- monoclinic FGaNaO4P (C2/c): ML-r²SCAN energy separation between the two lowest conduction bands 2.54 eV